Machine-learning estimates, not calculations

Within ML-estimated r2SCAN+rVV10, Pnnm CuSe2(010) on Cmce CoGe2(111) is found to have a work of separation of 1.01 J/m².